# Predictions of a model fitted to DFT for materials that may not exist (not simulated directly)

Sc2Ho2W3Re2 (I4/mmm, #139); ML-r2SCAN meta-GGA; formation enthalpy: -0.1 eV per atom
C9H10N2OS (P21, #4); ML-r2SCAN+rVV10; formation enthalpy: -0.1 eV per atom
ScMg3In (Cmcm, #63); ML-r2SCAN meta-GGA; formation enthalpy: -0.2 eV per atom
NaCaZr2Al2Fe2N4 (Cmmm, #65); ML-DFT (PBEsol); formation enthalpy: -1.0 eV per atom
Mg3In6Ag3Pt2Rh4 (P3m1, #156); ML-r2SCAN meta-GGA; formation enthalpy: -0.4 eV per atom
ScGaAl2O5 (Pmmm, #47); ML-r2SCAN meta-GGA; formation enthalpy: -2.9 eV per atom
C6H7N3O2 (P21/c, #14); ML-r2SCAN+rVV10; formation enthalpy: -0.2 eV per atom
ScHf7Os8 (I4/mmm, #139); ML-r2SCAN meta-GGA; formation enthalpy: -0.8 eV per atom
TlAg2ZrBr8 (C2/m, #12); ML-r2SCAN+rVV10; formation enthalpy: -0.9 eV per atom
Gd6Ga2MoO15 (Cm, #8); ML-HSE06 hybrid DFT; formation enthalpy: -3.0 eV per atom
Th5CSb3 (P63/mcm, #193); ML-r2SCAN meta-GGA; formation enthalpy: -0.8 eV per atom
C18H18N4O6 (P1); ML-r2SCAN+rVV10; formation enthalpy: -0.2 eV per atom
Ga2SbSe (I41/amd); ML-r2SCAN+rVV10; formation enthalpy: -0.2 eV per atom
Zn3ZrHf2N6 (Pna21, #33); ML-r2SCANh; formation enthalpy: -1.2 eV per atom
Zn2MnWN4 (P3m1); ML-r2SCAN meta-GGA; formation enthalpy: -0.4 eV per atom
DyPd2Ge2 (I4/mmm, #139); ML-r2SCAN meta-GGA; formation enthalpy: -0.8 eV per atom